ML estimates for real and hypothetical materials.

[ML-r2SCAN+rVV10] Ag(111) on PbF₂(111) (remark: this method failed a lab check): interfacial work of separation = 0.5 J m⁻²